Machine-learning estimates for known or invented materials (not simulated directly):

With ML-r²SCAN, we obtain for a neutral missing oxygen atom (VO) in Ni₂Al₂Ti₅O₁₅ (space group C2/m) (μ_O at the O-rich limit) an energy of formation of 5.20 eV.

Calculations on a neutral missing gallium atom (VGa) in Sr₁₁Ag₄Ga₉ (space group Cmmm) (μ_Ga at the Ga-rich limit) with ML-r²SCAN yield an energy of formation of 1.00 eV.